Estimates from a network trained on simulations for known or invented materials

β-AlGaO3/β-Ga1.75In0.25O3, coherently strained to (−201)-oriented β-Al0.75Ga1.25O3 was studied in an ML model of a dielectric-dependent hybrid+SOC (remark: this method failed a lab check), where its conduction band offset Ec(β-In0.25Ga1.75O3) − Ec(β-AlGaO3) equals -0.97 eV.